Predictions of a model fitted to DFT (not calculations).

hexagonal Dy$_2$Cu$_2$O$_5$ (P$\bar{6}$2m) | ML-r²SCAN+U | enthalpy of formation: -2.48 eV atom⁻¹
orthorhombic La$_2$AgAl (Pmm2), (122) surface plane | ML-r2SCAN | E$_{vac}$ − E$_F$: 3.10 eV
Ti$_2$Ga/AlGaSb$_2$(001) interface | ML-r²SCAN with HSE06 band edges (remark: this method failed a lab check) | E$_c$ − E$_F$ at the interface: 0.52 eV
amorphous HfO$_2$–4H-SiC interface | ML-r²SCAN with hybrid band edges (remark: a learned potential made the glass; this method failed a lab check) | conduction-band offset (HfO$_2$ minus 4H-SiC): 0.88 eV
tetragonal Hg$_2$ZnS$_3$ (P4$_2$/mmc) | ML-r²SCAN+rVV10 (remark: without LO-TO splitting) | maximum zone-center phonon frequency (no LO-TO splitting): 322 cm⁻¹
triclinic Ti$_2$Ta$_4$O$_{11}$ (P1) | ML-r²SCAN+U | bulk elastic modulus: 184 GPa
a-Si-La-Ta-Sc-O-N (cation ratio Si:La:Ta:Sc = 44:31:15:10, N/(N+O) = 0.06) | an ML model of a learned potential | ρ$_{mass}$: 4.82 g/cm3
a-Ge–As–Se (7 at.% Ge, 61 at.% As and 32 at.% Se) | ML-r²SCAN+rVV10 (remark: a learned potential made the glass) | tensile modulus: 20.7 GPa